Predictions of a model fitted to DFT for materials that may not exist (not first-principles results).

ML-r2SCAN meta-GGA gives Ca₉Mg₆Tl₁₀Ge₁₅ (Pnma, orthorhombic) a highest plasma frequency of 1.95 eV.